Estimates, from a fitted model

Columns: ML-estimated atomic volume Ω [Å³/atom]; ML-estimated T_m [K]; ML-estimated heat conductivity [W/(m K)]; ML-estimated modulus of rigidity [gigapascals]; ML-estimated enthalpy of formation from the elements [eV/atom]
La0.99Gd0.01O2 = 15.20, 2400, 4.43, 59, -3.3
BaC2NaO7Sc = 12.66, 1400, 1.97, 31.8, -2.6
Cs2HfH6S6 = 21.7, 700, 0.78, 7.1, -0.8
FeK10N2Cl5O = 26.8, 830, 1.18, 10.3, -1.4
GdSi2Ru3 = 15.63, 2000, 14.8, 93, -0.72
Nb3In2 = 19.30, 1700, 18.0, 66, -0.10
PCo2IO7 = 12.77, 1200, 1.96, 33.5, -1.5
Ba2SmReO6 = 15.10, 2200, 2.53, 62, -2.9
MgTi4Rh2 = 16.22, 1500, 13.5, 55, -0.47
Sr2CeSe3F2 (space group Pnma, no. 62) = 23.4, 1600, 1.60, 28.2, -3.0
YH3CN3 = 10.24, 1000, 3.90, 24.5, -0.61
C10K5BrO3 = 18.64, 880, 1.90, 10.3, -0.58
In2H16O6Se5Ga2 = 14.13, 540, 1.45, 8.3, -0.76
BaOs2 = 21.6, 1700, 7.4, 33.0, 0.20
Gd12PbO20 = 15.23, 2300, 2.94, 58, -3.5
CaSeGa = 24.2, 1400, 8.6, 28.4, -1.3